Estimates, from a fitted model

For each compound: ML-estimated temperature of fusion [kelvin]; ML-estimated θ_D [kelvin]
Li<sub>2</sub>TeCl<sub>6</sub>: 660 210
Sn<sub>2</sub>Se: 770 190
K2TbCl5 (Pnma, orthorhombic): 890 210
MnNi2 (P6/mmm): 1600 430
Rb3TbCl6: 1100 160
RbDyF<sub>4</sub> (P2/c): 1200 270
GaAg(VS3)2: 1100 270
SrI<sub>3</sub>Br: 630 120